Machine-learning estimates for possibly hypothetical materials (not simulated directly)

ML-DFT-r2SCAN run on La3Ni7Ge4 (C2/m) finished: predicted energy band gap = 0.00 eV
ML-r2SCAN+rVV10 run on monolayer antimonene on Os(10-10) finished: unrelaxed work of separation W_sep = 3.14 J m⁻²
ML-r2SCAN+rVV10 with HSE06 band edges run on Pb (111) on spinel-structured ZnAl₂O₄ (001) finished: n-type Schottky barrier height = 2.32 eV
ML-r2SCAN+rVV10 run on P4/mmm BaNb₄O₆ (001)/I4/m Nb₅Te₄ (110) stack, fit 2 (remark: this method failed a lab check) finished: work of separation W_sep = 0.84 J m⁻²
ML-r2SCAN+rVV10 with HSE06 band edges run on orthorhombic CsAgPuS₃ (Cmcm), Ti dopant on a Pu site, at the chemical potential limit most favorable to the defect (remark: further charges may be stable) finished: formation energy ΔEf with the Fermi level at the center of the bandgap = 0.70 eV
ML-DFT-r2SCAN run on P solute in Co at 750 K finished: grain-boundary segregation free energy ΔG_seg = -0.85 eV
ML-DFT-r2SCAN run on Ta2Si on AlGaN2(10-10) finished: interface energy = 1.83 J m⁻²
ML-r2SCAN with HSE06 band edges run on LaCu2 on 4H-SiC(000-1) (remark: this method failed a lab check) finished: n-type Schottky barrier height = 2.21 eV
ML-DFT-r2SCAN run on tetragonal Ca₂Hf₂Pb₈Se₁₅ (P4/nmm) finished: G = 23.8 GPa
ML-r2SCAN+rVV10 with HSE06 band edges run on P3₁21 BaZnO₂ (101̄0) grown on Pnma SrTa₂O₆ (100) finished: band offset VBM(BaZnO₂) − VBM(SrTa₂O₆) = 1.07 eV
ML-r2SCAN+rVV10 run on rhombohedral Bi₈Ge₃Se₄S (R3̄m) finished: plasma energy ħω_p = 3.41 eV
ML-DFT-HSE06 run on orthorhombic InTaO₄ (Pnc2), missing O atom (remark: further charges may be stable) finished: donor level (+/0) above Ev = 3.44 eV
ML-r2SCAN with hybrid band edges run on 4H-SiC–a-Ca₀.₇Ti₀.₃O₁.₃ interface (remark: a learned potential made the glass; this method failed a lab check) finished: conduction-edge offset (Ca₀.₇Ti₀.₃O₁.₃ relative to 4H-SiC) = -0.13 eV
ML-DFT-r2SCAN run on tetragonal Rh₂PtCu₂(0 0 1) surface (P4/nmm) finished: r2SCAN-calculated chlorine adsorption energy ΔE_Cl = -0.95 eV
ML-DFT-r2SCAN run on a-SiO₂ covered by crystalline NbTiN₂ (remark: a learned potential made the glass) finished: unrelaxed work of separation = 0.79 J m⁻²
ML-DFT-r2SCAN run on AlPb on amorphous Al2O3 (remark: a learned potential made the glass; this method failed a lab check) finished: Φm,eff = 3.82 eV